Machine-learning estimates, not calculations

wurtzite GaN in P63mc, S_N-Sr_Ga complex by surrogate HSE06 -> binding energy with the Fermi level at the valence band's top -0.1 eV
germanium, nearest-neighbor pair of a Na_i interstitial and Al at a Ge site by estimated HSE06 -> pair binding energy for a Fermi level at the valence band's top 0.38 eV
hexagonal La2O3 in P-3m1, Ti substituting for La beside a F_O substitution by ML-estimated HSE06 (remark: shallow levels aren't counted) -> energy of the +1/0 transition above the valence band top 4.3 eV
C in Fd-3m, Nb on C's site next to interstitial Cu by surrogate HSE06 (remark: shallow levels aren't counted) -> energy of the 0/-1 transition above the valence band top 4.75 eV
3C-SiC, +2 state of Ta on interstitial sites by ML-predicted HSE06 -> rate-limiting migration barrier 1.9 eV
HfZrO4 in Pc, nearest-neighbor pair of an Y atom occupying a Zr site and As replacing a Zr atom, an ordered alloy by estimated HSE06 -> fixed-charge binding energy (q = 0) 0.36 eV
Y3Al5O12 in Ia-3d, migration of interstitial antimony, garnet, charge +3 by ML-HSE06 -> activation energy for migration 1.46 eV
alpha-Al2O3 in R-3c, single Ge atom replacing Al directly beside Cu on the Al sublattice by ML-HSE06 (remark: shallow levels aren't counted) -> ε(+2/+1) − E_V 0.21 eV
cubic BN, Ga in place of one B atom next to Sn substituting for B by ML-predicted HSE06 -> binding energy (positive if they attract) (Ga_B(0) + Sn_B(0) → Ga_B–Sn_B(0)) 0.21 eV
Cu2O in Pn-3m, Sn on Cu's site next to interstitial vanadium (V, which isn't a vacancy) by estimated HSE -> pair binding energy (Sn(Cu)^• + vanadium(i)^•• → (Sn(Cu)–vanadium(i))^•••, positive if bound) -1.06 eV
Si, vanadium substitutional neighboring a nitrogen interstitial by ML-HSE06 hybrid DFT (remark: shallow levels aren't counted) -> charge-state transition level (0/+1) referenced to the VBM 0.05 eV
bixbyite Sc2O3, single Li atom replacing Sc in the first coordination shell of one H atom in an interstitial position by surrogate HSE06 -> energy lowering upon pairing, Li_Sc(0) + H_i(+1) → Li_Sc–H_i(+1) 0.71 eV
m-zirconium(IV) oxide, vanadium interstitial next to a Si atom occupying a Zr lattice site by ML-predicted DFT-HSE06 -> binding energy of the complex (Fermi level in the middle of the gap, energy released on pairing) 1.1 eV
ferroelectric orthorhombic HfO2, complex formed by an interstitial vanadium atom and an interstitial chromium atom by ML-predicted HSE06 (remark: shallow levels aren't counted) -> (6+/7+) level relative to the valence band maximum 0.79 eV
BAs in F-43m, +2 state of Ru in interstitial configuration, zinc-blende by estimated HSE06 -> migration barrier 2.6 eV
CuAu-type InGaAs2, complex of Ag in place of one In atom and Ge at an In site, an ordered alloy by ML-estimated HSE06 -> binding energy (attraction positive) for Ag_In(-1) + Ge_In(+1) → Ag_In–Ge_In(0) 0.33 eV